These calculated values have been blurred a little, so none is exact

crystalline InGaZnO4, with Ga and Zn ordered in rows, nearest-neighbor pair of a missing oxygen atom and an aluminum atom occupying a gallium site | approximate HSE06 | binding energy with the Fermi level at the conduction band's bottom: -0.03 eV
cubic BN, V_B-V_N complex | approximate HSE06 (remark: v_B(-3) may not be converged; v_N can rearrange into a lower defect) | binding energy (Fermi level at the conduction band's bottom): 1.45 eV
alpha-Al2O3 (R-3c), C on O's site next to a vacancy of O | approximate HSE06 (remark: the host may rearrange around C_O–v_O(-3); a lower state of C_O–v_O(-3) may be missing) | reaction energy gain for C_O(-2) + v_O(-1) → C_O–v_O(-3): 0.11 eV
monoclinic ZrO2, nitrogen replacing an oxygen atom next to interstitial fluorine | approximate HSE06 (remark: N_O–F_i(+6) can rearrange into a lower defect; the host may rearrange around N_O–F_i(+6); N_O–F_i(+6) may not be converged; N_O–F_i can rearrange into a lower defect; F_i(+1) can rearrange into a lower defect; F_i can rearrange into a lower defect) | fixed-charge binding energy for N_O(+5) + F_i(+1) → N_O–F_i(+6): 1.62 eV
HfO2 (Pca21), nearest-neighbor pair of Zr substituting for Hf and Ti replacing a Hf atom | approximate HSE06 | binding energy (positive if they attract) (between neutral defects): -0.25 eV
β-Ga2O3, complex of Ca on the Ga site and Zn substituting for Ga | approximate HSE06 (remark: the host may rearrange around Ca_Ga–Zn_Ga(+1)) | complex binding energy for total charge +1: 0.05 eV
silicon, interstitial Cl atom and As on the Si sublattice side by side | approximate HSE06 | reaction energy gain for As_Si(+1) + Cl_i(+1) → As_Si–Cl_i(+2): -0.28 eV
wurtzite GaN (P63mc), complex of an As atom occupying a N site and a Fe atom occupying a Ga site | approximate HSE06 | energy gain upon As_N(0) + Fe_Ga(0) → As_N–Fe_Ga(0): 0.13 eV